Estimates only: a machine-learned model predicted what each named method would give, and no value below is a calculation or measurement. Some random noise has been added.

Note on an interface holding Ti at a coverage of 1.81 ML between Ba(110) and CuAl2-type Ta2Si(112) (remark: not checked against measurements): relaxed adhesion energy (work per area to split the interface, minimized over which surface keeps the impurity) with ML-predicted r2SCAN is 1.4 J/m2.
Evaluating the binding energy (energy released when two neutral defects form a neutral pair) for a vacancy left by a missing Se atom paired with the vanadium adatom at nearest-neighbour distance in monolayer MoSe2 with ML-predicted HSE06 gives 2.4 eV.
The ML-predicted HSE06 value of the binding energy (energy released when two neutral defects form a neutral pair) for Hf occupying one Zr site as a nearest neighbour of an extra Ta atom between lattice sites in monoclinic ZrO2 is about 0.40 eV.
The predicted sequential binding energy (energy with which the preformed neutral cluster holds one further neutral interstitial) for the defect in silicon made by adding the Au interstitial to the Be3V cluster, using ML-predicted HSE06, is 4.5 eV.
ML-predicted r2SCAN+rVV10 puts the relaxed interfacial work of separation for a film of In(101) on β-gallia-type Al2O3(100) with B at 1/2 monolayer coverage at the interface (remark: this method failed a lab check: a work of adhesion's change between two substrates) at 0.48 J/m².
For a system consisting of the H_i defect at the interface of Y2Au on Ge(001) (remark: an idealized interface), the ML-predicted r2SCAN segregation energy (energy change on moving the dopant from inside the semiconductor to its most stable interface site) is -2.2 eV.
For a system consisting of an interstitial F atom at the plane of contact between PdSi and SiGe(110) (remark: an idealized interface), the ML-predicted r2SCAN segregation energy is -1.2 eV.
